About these data: all values are estimated by a machine-learned model of the named method and are neither calculated nor measured. Some random noise has been added.

For the interfacial work of separation of an overlayer of Cd(0001) on SiC(110) (zinc blende structure) with an amount of Mn equivalent to 0.40 ML at the buried interface (remark: not checked against measurements), surrogate r²SCAN yields about 1.70 J m⁻².
The surrogate HSE pair binding energy (energy cost of separating the pair) for neutral defects for the Bi-Li pair (Bi_O–Li_i) in wurtzite ZnO (P6_3mc) is about 0.85 eV.
For Ag(001) on CoSi2(111) (fluorite structure) with O at an areal density of 2.0 nm^-2 trapped beneath the film (remark: this method has passed no lab check, and failed one on pairs that react), the surrogate r²SCAN+rVV10 relaxed adhesion energy (work per area to split the interface, minimized over which surface keeps the impurity) is about 2.1 J m⁻².
The short answer is that the surrogate r²SCAN interfacial segregation energy for the Ag/SiGe(100) heterointerface hosting substitutional Sn (remark: an idealized interface) is about -0.7 eV.
For the impurity-modified work of separation for TiAl(101) on Ti-ended Ti2SnC(0001) (211 MAX structure) with 0.20 ML of C where the two meet (remark: not checked against measurements), the surrogate r²SCAN value is 4.3 J m⁻².
For reference, the surrogate r²SCAN+rVV10 film-substrate work of separation (including relaxation, with the impurity remaining on the surface where it is more stable) for an overlayer of Pb(111) on MgO(110) (rock salt structure) with N at 8.0 atoms per nm² at the buried interface (remark: this method failed a lab check: a work of adhesion's change between two substrates) is 0.41 J m⁻².
If surrogate HSE is used for a pair made of a missing Al atom and Cr in an interstitial position (v_Al–Cr_i) in zinc-blende AlAs, the resulting binding energy (positive means attraction) for neutral defects is 4.7 eV.
The surrogate HSE value of the binding energy (positive if they attract) (between neutral defects) for the magnesium–sodium complex (Mg_Ge–Na_Ge) in diamond-cubic Ge is 2.1 eV.
As for C on Sb's site next to interstitial Hf in zinc-blende GaSb (F-43m), the binding energy (positive if they attract) (between neutral defects) with surrogate HSE comes out at 1.2 eV.
Entry for a Zr-on-Ge substitution complexed with a Se-on-Ge substitution in zincblende SiGe (ordered alloy): surrogate HSE binding energy (positive if they attract) (between neutral defects) = 0.97 eV.
This section concerns the Zn(0001)-on-HfSi(111) (FeB structure) interface carrying 6.2e14 Cl atoms per square centimetre (remark: not checked against measurements), whose work of separation (relaxed separated slabs minus the joined interface, per unit area, with the impurity on its preferred side) in surrogate r²SCAN is 0.1 J m⁻².
The short answer is that the surrogate r²SCAN segregation energy (minimum dopant energy over interface sites minus its energy within the semiconductor) for Er (hcp) on Si(100) with a single Mn interstitial at the interface (remark: an idealized interface) is -2.2 eV.
